Lu2O3(100) on top of ferroelectric orthorhombic HfO2(100) | ML-r2SCAN+rVV10 with HSE06 band edges | valence offset (film less substrate) 1.07 eV